Estimated by a model fitted to DFT

zinc-blende GaP in F-43m, complex of Cd occupying one Ga site and one C atom in place of a host Ga atom at nearest-neighbour separation by surrogate HSE06 (remark: shallow levels aren't counted) -> transition level above valence band (0/-1) 1.93 eV
diamond cubic Si in Fd-3m, substitutional Pd on the Si site as a nearest neighbour of the Si_i defect by ML-predicted HSE06 (remark: shallow levels aren't counted) -> energy of the +1/0 transition above the valence band top 0.49 eV
bulk 2H-WSe2, Hf at a site normally held by W directly beside Cu substituting for W by estimated HSE06 (remark: shallow levels aren't counted) -> 0/-1 ionization level above the VBM 0.15 eV
4H-SiC, substitutional chlorine on the carbon sublattice beside aluminum at a carbon site by estimated HSE06 (remark: shallow levels aren't counted) -> transition level above valence band (+1/0) 2.5 eV
monoclinic HfO2, Fe on Hf's site next to Sn on Hf's site by surrogate HSE06 (remark: shallow levels aren't counted) -> -1/-2 charge-state transition energy above the VBM 3.36 eV
alpha-Al2O3 in R-3c, first-neighbour pair formed by substitutional Se on the O site and Ti substituting for Al by surrogate HSE06 (remark: shallow levels aren't counted) -> transition level above valence band (+1/0) 4.2 eV
monoclinic ZrO2, Fe_Zr-Mo_Zr complex by estimated HSE06 (remark: shallow levels aren't counted) -> transition level for -2/-3 relative to the VBM 4.86 eV
bixbyite In2O3, Ga_In-Mn_In complex by ML-estimated HSE06 (remark: shallow levels aren't counted) -> +2/+1 thermodynamic level (from VBM) 0.55 eV
wurtzite ZnO in P63mc, F on O's site next to interstitial Zn by ML-estimated HSE06 (remark: shallow levels aren't counted) -> +3/+1 level relative to the VBM 2.13 eV
cubic BN, Si on the B sublattice as a nearest neighbour of substitutional C on the B site by surrogate HSE06 (remark: shallow levels aren't counted) -> location of ε(+2/0) above the valence band edge 4.04 eV
wurtzite GaN, O_N substitutional defect paired with Hf at a site normally held by Ga at nearest-neighbour distance by surrogate HSE06 (remark: shallow levels aren't counted) -> +2/0 ionization level above the VBM 3.06 eV
wurtzite AlN, nearest-neighbor pair of a Mn interstitial and Zr substituting for Al by ML-estimated HSE06 (remark: shallow levels aren't counted) -> transition level above valence band (+4/+3) 0.18 eV
HfZrO4 in Pc, Ge on Zr's site next to interstitial F, an ordered alloy by ML-estimated HSE06 (remark: shallow levels aren't counted) -> ε(0/-1) referenced to the valence band edge 1.3 eV
C in Fd-3m, P on the C sublattice as a nearest neighbour of the Sr-on-C substitution by ML-HSE06 (remark: shallow levels aren't counted) -> thermodynamic charge transition level (0/-1) from the valence band 2.99 eV
β-Si3N4, single As atom replacing N with the N monovacancy as its nearest neighbour by surrogate HSE06 (remark: shallow levels aren't counted) -> ε(-1/-2) − E_V 4.91 eV
β-Ga2O3, 1NN complex of interstitial Ni with substitutional S on the O site by ML-HSE06 (remark: shallow levels aren't counted) -> position of the +6/+4 level above the VBM 0.64 eV
rutile GeO2 in P42/mnm, nearest-neighbour configuration of As at a site normally held by Ge and the K_i defect by ML-HSE06 (remark: shallow levels aren't counted) -> +2/0 ionization level above the VBM 3.05 eV
bixbyite Sc2O3, N replacing an O atom paired with interstitial Cr by ML-estimated HSE06 (remark: shallow levels aren't counted) -> ε(+3/+2) − E_V 1.18 eV
α-quartz SiO2, rhenium on the silicon site beside bromine substituting for oxygen by surrogate HSE06 (remark: shallow levels aren't counted) -> thermodynamic +4/+3 level above the valence band 0.1 eV
zinc-blende SiGe, N_Ge-Na_i complex, an ordered alloy by ML-predicted HSE06 (remark: shallow levels aren't counted) -> ε(+1/0) above the valence band maximum 0.1 eV
zinc-blende GaAs, first-neighbour pair formed by As at a site normally held by Ga and substitutional Y on the Ga site by ML-estimated HSE06 (remark: shallow levels aren't counted) -> transition level above valence band (+2/+1) 0.48 eV
In0.5Ga0.5As, with In and Ga in alternate (001) planes (the real alloy is mostly random), F on As's site next to Ta on In's site by ML-estimated HSE06 (remark: shallow levels aren't counted) -> +1/0 thermodynamic level (from VBM) 0.56 eV